Learned estimates of DFT results for materials that may not exist (not first-principles results)

We ran ML-r2SCAN+rVV10 on Sr$_{3}$Se$_{2}$S (space group #15) (at 300 K) and found that its monoisotopic lattice thermal conductivity is 7 W/(m K).

When the β-(Al$_{0.125}$Ga$_{0.875}$)$_{2}$O$_{3}$/β-Al$_{0.5}$In$_{0.5}$GaO$_{3}$ heterojunction, (010) orientation, at the in-plane lattice constant of β-Al$_{0.75}$Ga$_{1.25}$O$_{3}$ is calculated with an ML model of a dielectric-dependent hybrid + spin-orbit coupling (remark: this method failed a lab check), the valence band step from β-Al$_{0.5}$In$_{0.5}$GaO$_{3}$ to β-Al$_{0.25}$Ga$_{1.75}$O$_{3}$ is -0.2 eV.

When the Ga_Pr + Pr_Ga antisite pair in Pr$_{4}$Zr$_{2}$Ga$_{3}$N$_{3}$ (space group #194) (charge: 0) is calculated with ML-r²SCAN, the formation energy of a close antisite pair is 3.5 eV.

When monolayer ZrSe2 on Co(10-10) is calculated with ML-r2SCAN+rVV10 with HSE06 band edges (remark: this method failed a lab check), the n-type barrier height is 0.3 eV.